Surrogate-model predictions

ML-predicted hybrid DFT (HSE06) predicts that the yttrium–copper complex (Y_Hf–Cu_i) in tetragonal hafnium silicate (I4_1/amd) has a binding energy (positive if they attract) (Y_Hf(-1) + Cu_i(+1) → Y_Hf–Cu_i(0)) of 0.54 eV.
ML-estimated hybrid DFT (HSE06) gives the carbon–silicon complex (C_O–Si_O) in hexagonal lanthanum oxide a binding energy (positive if they attract) (C_O(+4) + Si_O(+2) → C_O–Si_O(+6)) of 1.5 eV.
surrogate hybrid DFT (HSE06) gives Re on Zr's site next to Te on O's site in monoclinic ZrO2 (P21/c) a binding energy (positive if they attract) (Re_Zr(+1) + Te_O(0) → Re_Zr–Te_O(+1)) of 0.76 eV.
ML-predicted hybrid DFT (HSE06) gives the silver–phosphorus complex (Ag_Si–P_Si) in silicon a binding energy (positive if they attract) (Fermi level at the valence band's top) of 0.52 eV.
ML-predicted hybrid DFT (HSE06) predicts that the boron–tantalum complex (B_Hf–Ta_Hf) in monoclinic hafnium oxide (P2_1/c) has a binding energy (positive if they attract) (B_Hf(-1) + Ta_Hf(0) → B_Hf–Ta_Hf(-1)) of 0.32 eV.
estimated hybrid DFT (HSE06) predicts that the sodium–sodium complex (Na_Ge–Na_Ge) in argutite (germanium dioxide) has a binding energy (positive if they attract) (Fermi level at the valence band's top) of 2.04 eV.
ML-hybrid DFT (HSE06) predicts that the oxygen–manganese complex (O_C–Mn_i) in 4H-silicon carbide (P6_3mc) has a binding energy (positive if they attract) (between neutral defects) of 1.75 eV.
ML-predicted hybrid DFT (HSE06) predicts that Mo on Ti's site next to interstitial Na in anatase TiO2 (I41/amd) has a binding energy (positive if they attract) (Mo_Ti(+1) + Na_i(+1) → Mo_Ti–Na_i(+2)) of -0.1 eV.
ML-predicted hybrid DFT (HSE06) predicts that the phosphorus–nitrogen complex (P_F–N_i) in cubic calcium fluoride (Fm-3m) has a binding energy (positive if they attract) (P_F(-2) + N_i(-1) → P_F–N_i(-3)) of -0.39 eV.
estimated hybrid DFT (HSE06) predicts that Ca on Ga's site next to Na on Ga's site in wurtzite GaN (P63mc) has a binding energy (positive if they attract) (Ca_Ga(-1) + Na_Ga(0) → Ca_Ga–Na_Ga(-1)) of 0.42 eV.
ML-hybrid DFT (HSE06) gives the gallium–cobalt complex (Ga_B–Co_i) in cubic boron arsenide (F-43m) a binding energy (positive if they attract) (Fermi level at the valence band's top) of 0.07 eV.
estimated hybrid DFT (HSE06) predicts that the iron–hafnium complex (Fe_Al–Hf_Al) in aluminum nitride has a binding energy (positive if they attract) (Fe_Al(-1) + Hf_Al(-1) → Fe_Al–Hf_Al(-2)) of 0.57 eV.
ML-predicted hybrid DFT (HSE06) predicts that the magnesium–scandium complex (Mg_Si–Sc_Si) in beta-silicon nitride (P6_3/m) has a binding energy (positive if they attract) (Mg_Si(-2) + Sc_Si(-1) → Mg_Si–Sc_Si(-3)) of -1.31 eV.
ML-predicted hybrid DFT (HSE06) predicts that the arsenic–hydrogen complex (As_Sc–H_i) in cubic scandium oxide has a binding energy (positive if they attract) (As_Sc(0) + H_i(+1) → As_Sc–H_i(+1)) of 0.71 eV.
ML-hybrid DFT (HSE06) gives the chlorine–lithium complex (Cl_As–Li_i) in gallium arsenide a binding energy (positive if they attract) (between neutral defects) of 0.28 eV.
ML-estimated hybrid DFT (HSE06) gives the gallium–nickel complex (Ga_Al–Ni_i) in theta-alumina a binding energy (positive if they attract) (Fermi level at the conduction band's bottom) of 0.24 eV.
estimated hybrid DFT (HSE06) gives the boron–nitrogen complex (B_Hf–N_O) in monoclinic HZO (Pc) (an ordered alloy) a binding energy (positive if they attract) (B_Hf(-1) + N_O(-1) → B_Hf–N_O(-2)) of 0.21 eV.
ML-hybrid DFT (HSE06) gives Ge on Ga's site next to interstitial K in beta-Ga2O3 (C2/m) a binding energy (positive if they attract) (Ge_Ga(+1) + K_i(+1) + 2 e⁻ → Ge_Ga–K_i(0)) of -0.17 eV.
surrogate hybrid DFT (HSE06) predicts that the lanthanum–oxygen complex (La_B–O_i) in c-boron nitride has a binding energy (positive if they attract) (between neutral defects) of 0.93 eV.
estimated hybrid DFT (HSE06) predicts that the carbon–zinc complex (C_O–Zn_Si) in sinoite (disilicon dinitride oxide) has a binding energy (positive if they attract) (C_O(0) + Zn_Si(-1) → C_O–Zn_Si(-1)) of 1.44 eV.
ML-predicted hybrid DFT (HSE06) gives the silver–oxygen complex (Ag_Mo–O_S) in 2H-molybdenum disulfide a binding energy (positive if they attract) (Fermi level at the valence band's top) of 0.47 eV.
estimated hybrid DFT (HSE06) gives the beryllium–tungsten complex (Be_In–W_Zn) in monoclinic IGZO (P2/m) (an ordered alloy) a binding energy (positive if they attract) (Be_In(-1) + W_Zn(+2) → Be_In–W_Zn(+1)) of 0.81 eV.
estimated hybrid DFT (HSE06) gives the copper–lithium complex (Cu_i–Li_i) in alpha-quartz silica a binding energy (positive if they attract) (between neutral defects) of 4.14 eV.